compound & symmetry & case & functional & remark & result \\
\hline
Os2Si3 & Pbcn, #60 & Ge at the Si position, growth conditions most conducive to defect formation & ML-r2SCAN with HSE06 band edges & further charges may be stable & formation energy with Fermi level at valence band top (charge 0) 0.2 eV \\
HfAgGa & C2/m, #12 & - & ML-r²SCAN & - & reflectance (633 nm) 51 % \\
YZr2F11 & Ibam, #72 & T = 300 K & ML-r²SCAN & - & median free path (heat carriers) 2.5 nm \\
K2Li4Fe2O5 & Ama2, #40 & - & ML-r2SCAN+U & - & log moment slope with log volume 0.1 \\
V2Ag3Ga8 & I-43d, #220 & - & ML-r²SCAN & - & transverse sound speed 2.6 km/s \\
Cs3Rb3Ni2H10 & P63cm & - & ML-r²SCAN & - & electron mass (along c) 1.3 m_e \\
Li3Be2Ga6Co3Pd & P3, #143 & - & ML-r²SCAN & - & interband ε2 (1.25 eV) 28 \\
SrPdZn & P4/nmm, #129 & - & ML-r2SCAN+rVV10 & - & plasmonic quality −ε1/ε2 at 633 nm 0.8 \\